crystal; space group; system; functional; remark; E_form (EF at midgap) [eV]
ordered Ga0.8In0.2Sb; R3m, rhombohedral; antimony on the indium site (Sb_In), in the growth that favours it most; ML-r2SCAN+rVV10 with HSE06 band edges; further charges may be stable; 1.23